Estimates, from a fitted model

# ML-estimated mean atomic volume [Å³]; ML-estimated thermal conductivity [W/(m K)]; ML-estimated bulk modulus [GPa]; ML-estimated enthalpy of formation ΔH_f [eV/at.]; ML-estimated Debye temperature θ_D [K]
Cs2SeO6 20.8 0.86 18.0 -1.0 159
CsScCuTe3 31.5 1.20 27.0 -1.0 163
Ca1.4Ba0.6PbO4 14.90 2.16 107 -2.4 352
CdH6Ga2TeNCl 16.49 1.12 16.6 -0.38 192
Rb2PtCl4 31.9 0.91 13.4 -1.6 148
tetragonal AgCuCdSi0.98Sn0.02S4 (I-4) 20.6 0.87 74 -0.60 267
Br2GeSr3 34.0 1.18 28.3 -1.7 220
orthorhombic SmTmO3 (Pnma) 14.07 2.12 154 -3.9 408
Ba4Cs12Mg5As6Sb4 39.7 0.54 17.5 -0.78 139
Re2CaO8 16.53 2.47 26.5 -2.0 236
Se4V2SO2F12 16.34 0.81 13.8 -2.0 187
NdGeBi3W2O14 13.70 1.10 94 -2.1 309
Ag2BH3C9Br4F2 16.69 1.07 10.8 -0.23 158
CaSe0.05S0.95 23.2 10.5 62 -2.5 431
Na2CoIO4F 14.06 1.17 44.3 -1.4 311
triclinic VC8Br3F11 (P-1) 15.83 1.67 8.5 -1.2 179
Co3Te 14.16 7.7 93 -0.02 268
Tl2Ta3Br9 28.6 0.94 21.3 -1.0 118
tetragonal Ba4NaBi3O (I4/mcm) 35.4 0.74 31.4 -1.4 155
SiTi5 16.40 9.6 124 -0.36 467
Se3I8 39.2 0.67 8.8 0.00 106
Fe11Si8 11.94 4.60 175 -0.33 509
LuAlPd4 16.17 29.6 154 -0.9 279
CsNdSb4O12 14.73 3.67 103 -2.0 389
cubic PtTa2 (Fd-3m) 17.01 9.8 270 -0.42 285
CoP6Ir3O21 11.96 6.3 84 -1.9 417
OsF3 13.02 3.87 35.6 -1.5 220
NdSiRh 20.1 10.3 110 -1.0 234
NbAsF10 15.36 1.22 10.2 -2.7 208
cubic H4Si5O12 (Fd-3m) 9.34 7.6 100 -2.5 718
Ga6Hg3B4S18 20.2 1.28 47.9 -0.67 276
monoclinic EuV3Mo6H18C6O6 (C2/c) 9.77 2.47 57 -0.67 405